a-Ta0.56Mg0.34K0.1O1.79 was studied in ML-r²SCAN+rVV10 (remark: a learned potential made the glass), where its energy of formation ΔEf equals -3.01 eV atom⁻¹.
a-Si0.54In0.46O1.77 was studied in ML-r²SCAN+rVV10 (remark: a learned potential made the glass), where its energy of formation ΔEf equals -2.44 eV atom⁻¹.
a-Ti0.46Al0.41Hf0.13O1.79 was studied in ML-r²SCAN+rVV10 (remark: a learned potential made the glass), where its energy of formation ΔEf equals -3.33 eV atom⁻¹.
Within ML-r²SCAN+rVV10, a-In0.82Sn0.11Al0.07Ox (remark: a learned potential made the glass) is found to have an energy of formation ΔEf of -1.88 eV atom⁻¹.
Within ML-r²SCAN+rVV10, a-Y0.63Ga0.37Ox (remark: a learned potential made the glass) is found to have an energy of formation ΔEf of -3.18 eV atom⁻¹.
Within ML-r²SCAN+rVV10, a-B0.46Ba0.35Ta0.19O1.52 (remark: a learned potential made the glass) is found to have an energy of formation ΔEf of -2.99 eV atom⁻¹.
Within ML-r²SCAN+rVV10, a-Zr0.68Y0.32O1.84 (remark: a learned potential made the glass) is found to have an energy of formation ΔEf of -3.74 eV atom⁻¹.
amorphous Ta74Y14Sc12 oxide was studied in ML-r²SCAN+rVV10 (remark: a learned potential made the glass), where its energy of formation ΔEf equals -3.23 eV atom⁻¹.
a-Te0.42Si0.37Ag0.21 was studied in ML-r²SCAN+rVV10 (remark: a learned potential made the glass), where its energy of formation ΔEf equals 0.10 eV atom⁻¹.
Within ML-r²SCAN+rVV10, a-Sr0.44B0.22Ti0.19Si0.15O1.45 (remark: a learned potential made the glass) is found to have an energy of formation ΔEf of -3.16 eV atom⁻¹.
Within ML-r²SCAN+rVV10, amorphous aluminum silicon oxynitride (Al0.93Si0.07O1.06N0.317) (remark: a learned potential made the glass) is found to have an energy of formation ΔEf of -2.73 eV atom⁻¹.
Within ML-r²SCAN+rVV10, a-Sr0.57Zr0.43O1.43 (remark: a learned potential made the glass) is found to have an energy of formation ΔEf of -3.41 eV atom⁻¹.
Within ML-r²SCAN+rVV10, a-Al0.7Sr0.3O1.35 (remark: a learned potential made the glass) is found to have an energy of formation ΔEf of -3.26 eV atom⁻¹.
Within ML-r²SCAN+rVV10, amorphous Al53Y29La18 oxynitride with 45% N (remark: a learned potential made the glass) is found to have an energy of formation ΔEf of -2.56 eV atom⁻¹.
a-Bi0.63Ta0.37O1.87 was studied in ML-r²SCAN+rVV10 (remark: a learned potential made the glass), where its energy of formation ΔEf equals -2.13 eV atom⁻¹.
amorphous Cu95Si5 oxide was studied in ML-r²SCAN+rVV10 (remark: a learned potential made the glass), where its energy of formation ΔEf equals -1.18 eV atom⁻¹.
a-Si0.61Ti0.24Sc0.15O1.93 was studied in ML-r²SCAN+rVV10 (remark: a learned potential made the glass), where its energy of formation ΔEf equals -3.13 eV atom⁻¹.
amorphous Si86Co14 oxide was studied in ML-r²SCAN+rVV10 (remark: a learned potential made the glass), where its energy of formation ΔEf equals -2.86 eV atom⁻¹.
Within ML-r²SCAN, Zr0.81B0.14Fe0.05 metallic glass (remark: a learned potential made the glass) is found to have an energy of formation ΔEf of -0.03 eV atom⁻¹.
Within ML-r²SCAN+rVV10, amorphous Sb75Zn15W10 oxide (remark: a learned potential made the glass) is found to have an energy of formation ΔEf of -1.56 eV atom⁻¹.
Within ML-r²SCAN+rVV10, a-Ga0.33Zn0.31Ge0.18Sn0.18O1.52 (remark: a learned potential made the glass) is found to have an energy of formation ΔEf of -1.79 eV atom⁻¹.
amorphous zirconium magnesium oxynitride (Zr0.64Mg0.36O0.549N0.727) was studied in ML-r²SCAN+rVV10 (remark: a learned potential made the glass), where its energy of formation ΔEf equals -2.26 eV atom⁻¹.
Within ML-r²SCAN+rVV10, amorphous Ge26W6Se68 (remark: a learned potential made the glass) is found to have an energy of formation ΔEf of -0.22 eV atom⁻¹.
Within ML-r²SCAN+rVV10, a-Al0.67Si0.17Zr0.12Sr0.04O1.63 (remark: a learned potential made the glass) is found to have an energy of formation ΔEf of -3.22 eV atom⁻¹.